Surrogate-model predictions for known or invented materials (not first-principles results).

[ML-r2SCAN+rVV10] barium magnesium telluride BaMgTe₂ (#62), temp. 300 K: heat capacity weighted anharmonic linewidth percent of frequency = 4.72